All results below come from a machine-learned surrogate that estimates what the named method would give; none is a calculation or measurement. Some random noise has been added.

Evaluating the pair binding energy (positive = bound) for neutral defects for Sb on O's site next to Se on O's site in monoclinic ZrO2 (P21/c) with ML-predicted HSE06 hybrid DFT gives -0.2 eV.
Entry for a Bi(O)-Ta(i) pair in m-HfO2: ML-predicted HSE06 hybrid DFT binding energy (positive if they attract) (between neutral defects) = about 3.02 eV.
Our ML-predicted HSE06 hybrid DFT estimate of the E_bind (energy released on pairing) for neutral defects for the lanthanum–fluorine complex (La_Ga–F_As) in gallium arsenide (GaAs) is about 2.82 eV.
Note on a nearest-neighbor Vac_{N}–Sc_{i} pair in alpha-GaN: binding energy (positive if they attract) (between neutral defects) with ML-predicted HSE06 hybrid DFT is 1.8 eV.
Turning to Cl on O's site next to Zn on Sn's site in alpha-SnO (P4/nmm), the ML-predicted HSE06 hybrid DFT binding energy for neutral pair from neutral constituents (energy cost of separating the pair) amounts to about 1.6 eV.
In ML-predicted HSE06 hybrid DFT, the binding energy (positive if they attract) (between neutral defects) associated with the Ru interstitial adjacent to Bi substituting for O (Ru(i)–Bi(O)) in ferroelectric orthorhombic HfO2 is 3.4 eV.
System: a selenium vacancy next to bromine substituting for selenium (VSe–BrSe) in ZnSe; functional: ML-predicted HSE06 hybrid DFT; association energy for neutral defects (isolated defects minus complex): about 1.1 eV.
The ML-predicted HSE06 hybrid DFT prediction for the binding energy (positive if they attract) (between neutral defects) of a Zr–Se defect pair (Zr_i–Se_N) in h-BN is 0.6 eV.
The predicted E_bind for neutral defects (positive means attraction) for a pair made of Li replacing B and a N monovacancy in c-boron nitride, using ML-predicted HSE06 hybrid DFT, is about 5.1 eV.
With the ML-predicted HSE06 hybrid DFT functional, the binding energy (positive if they attract) (between neutral defects) for a vacancy on the tungsten sublattice paired with niobium at an interstitial site in 2H-WSe2 (P63/mmc) works out to 6.5 eV.
If you need the association energy (neutral pair from neutral constituents, > 0 is attractive) for an Au–Sc defect pair (Au$_\text{i}$–Sc$_\text{i}$) in ceria (CeO$_{2}$), ML-predicted HSE06 hybrid DFT gives 2.16 eV.
In the ML-predicted HSE06 hybrid DFT description of N(O)-Sc(Cu) in cuprite (cuprous oxide), the E_b (neutral pair from neutral constituents, positive = bound) is 1.69 eV.
